Estimates for ideal, clean interfaces

{"compound": "Pm-3n Nb₃Au (110)/Cmc2₁ Gd₃GaO₆ (110) interface", "method": "ML-predicted r2SCAN+rVV10", "remark": "this method failed a lab check: work of separation", "ideal work of separation (W_sep) [J/m²]": 2.84}
{"compound": "Pnma YF₃ (010)/F-43m YNiBi (110) interface", "method": "ML-predicted r2SCAN+rVV10", "ideal work of separation (W_sep) [J/m²]": 0.73}
{"compound": "Pm-3m PrB₆ (111)/P6₃/mmc V₂AlC (0001) interface", "method": "ML-predicted r2SCAN+rVV10", "ideal work of separation (W_sep) [J/m²]": 4.12}
{"compound": "Pm-3n V3Ge(110) on P3221 SiO2(01-11)", "method": "ML-predicted r2SCAN+rVV10", "remark": "this method failed a lab check: work of separation", "ideal work of separation (W_sep) [J/m²]": 2.77}
{"compound": "Pm-3n V₃Ge (100)/C2/m NbSb₂ (10-1) interface", "method": "ML-predicted r2SCAN+rVV10", "ideal work of separation (W_sep) [J/m²]": 2.33}
{"compound": "P4/mmm CuAu (110)/P4/nmm HfSiS (001) interface", "method": "ML-predicted r2SCAN+rVV10", "ideal work of separation (W_sep) [J/m²]": 1.04}
{"compound": "P-3m1 SiTe₂ (01-11)/Cmcm ZrGe₂ (001) interface", "method": "ML-predicted r2SCAN+rVV10", "ideal work of separation (W_sep) [J/m²]": 1.33}
{"compound": "I4/mmm TiGa₃ (101)/P-3m1 ZrS₂ (0001) interface", "method": "ML-predicted r2SCAN+rVV10", "remark": "this method failed a lab check: work of separation", "ideal work of separation (W_sep) [J/m²]": 0.81}
{"compound": "R32 Ni3Se2(10-11) on Pm-3m BaSnO3(110)", "method": "ML-predicted r2SCAN+rVV10", "remark": "this method failed a lab check: work of separation", "ideal work of separation (W_sep) [J/m²]": 0.99}
{"compound": "Im-3m Mo (100)/I4/mcm Cr₅B₃ (001) interface", "method": "ML-predicted r2SCAN+rVV10", "ideal work of separation (W_sep) [J/m²]": 5.56}
{"compound": "P63/mmc Ti2InN(0001) on R-3m KNdS2(0001)", "method": "ML-predicted r2SCAN+rVV10", "remark": "this method failed a lab check: work of separation", "ideal work of separation (W_sep) [J/m²]": 0.54}
{"compound": "Cmcm VB(001) on Cmcm TiSi2(001)", "method": "ML-predicted r2SCAN+rVV10", "ideal work of separation (W_sep) [J/m²]": 4.16}
{"compound": "P-6m2 TaN (10-11)/P-3m1 Ta₂C (01-11) interface", "method": "ML-predicted r2SCAN+rVV10", "ideal work of separation (W_sep) [J/m²]": 3.96}
{"compound": "I4/m Ti₄O₅ (101)/C2/c Ta₆S (001) interface", "method": "ML-predicted r2SCAN+rVV10", "ideal work of separation (W_sep) [J/m²]": 3.79}
{"compound": "Hf-terminated SrHfO₃ (010) (orthorhombic perovskite structure)/Pd (001) interface", "method": "ML-predicted r2SCAN+rVV10", "remark": "this method failed a lab check: a work of adhesion's change between two substrates", "separation work [J/m²]": 1.49}
{"compound": "P4/mbm V₃B₂ (201)/Fm-3m CsF (110) interface", "method": "ML-predicted r2SCAN+rVV10", "remark": "this method failed a lab check: work of separation", "ideal work of separation (W_sep) [J/m²]": 0.95}
{"compound": "C2/m CuNbO₃ (110)/Fm-3m KCl (110) interface", "method": "ML-predicted r2SCAN+rVV10", "ideal work of separation (W_sep) [J/m²]": 0.63}
{"compound": "ZrO₂ (101) (tetragonal zirconia structure)/NiAl (110) interface", "method": "ML-predicted r2SCAN+rVV10", "remark": "this method failed a lab check: a work of adhesion's change between two substrates", "separation work [J/m²]": 0.98}
{"compound": "Fd-3m YNi₂ (100)/P-1 CaGe₂O₅ (10-1) interface", "method": "ML-predicted r2SCAN+rVV10", "remark": "this method failed a lab check: work of separation", "ideal work of separation (W_sep) [J/m²]": 2.88}
{"compound": "Pm-3m NbIr₃ (100)/Fm-3m YSb (100) interface", "method": "ML-predicted r2SCAN+rVV10", "ideal work of separation (W_sep) [J/m²]": 3.24}
{"compound": "Fm-3m Au (100)/P4₂/mnm GeO₂ (100) interface", "method": "ML-predicted r2SCAN+rVV10", "remark": "this method failed a lab check: work of separation", "ideal work of separation (W_sep) [J/m²]": 0.57}
{"compound": "Pm-3m NiAl(111) on Fm-3m K2Pt(111)", "method": "ML-predicted r2SCAN+rVV10", "remark": "this method failed a lab check: work of separation", "ideal work of separation (W_sep) [J/m²]": 1.7}
{"compound": "P-3m1 PdTe₂ (0001)/C2/c LaNbO₄ (110) interface", "method": "ML-predicted r2SCAN+rVV10", "remark": "this method failed a lab check: work of separation", "ideal work of separation (W_sep) [J/m²]": 0.46}
{"compound": "Fd-3m YRh₂ (110)/Fm-3m Cs₂ZrCl₆ (110) interface", "method": "ML-predicted r2SCAN+rVV10", "remark": "this method failed a lab check: work of separation", "ideal work of separation (W_sep) [J/m²]": 0.65}
{"compound": "Fd-3m YIr2(110) on P-3m1 Li2CeP2(10-11)", "method": "ML-predicted r2SCAN+rVV10", "remark": "this method failed a lab check: work of separation", "ideal work of separation (W_sep) [J/m²]": 2.64}
{"compound": "LiGaO₂ (100) (β-NaFeO2 structure)/Al₃Sc (111) interface", "method": "ML-predicted r2SCAN+rVV10", "remark": "this method failed a lab check: a work of adhesion's change between two substrates", "separation work [J/m²]": 2.36}
{"compound": "Pnnm FeP₂ (101)/Cmc2₁ Gd₃GaO₆ (110) interface", "method": "ML-predicted r2SCAN+rVV10", "ideal work of separation (W_sep) [J/m²]": 1.21}
{"compound": "R-3c Ti2O3(0001) on Im-3m W(111)", "method": "ML-predicted r2SCAN+rVV10", "ideal work of separation (W_sep) [J/m²]": 2.83}
{"compound": "Imma BaAg2(011) on Pm-3m KMnF3(111)", "method": "ML-predicted r2SCAN+rVV10", "remark": "this method failed a lab check: work of separation", "ideal work of separation (W_sep) [J/m²]": 0.98}
{"compound": "Ibam SiS₂ (010)/P-4m2 AlInP₂ (112) [zincblende (110)] interface", "method": "ML-predicted r2SCAN+rVV10", "ideal work of separation (W_sep) [J/m²]": 0.24}
{"compound": "I4₁md NbAs (001)/R-3m CuRhO₂ (01-12) interface", "method": "ML-predicted r2SCAN+rVV10", "remark": "this method failed a lab check: work of separation", "ideal work of separation (W_sep) [J/m²]": 3.79}
{"compound": "Pm-3m RuAl (110)/P6₃/mmc Li₃P (0001) interface", "method": "ML-predicted r2SCAN+rVV10", "remark": "this method failed a lab check: work of separation", "ideal work of separation (W_sep) [J/m²]": 1.45}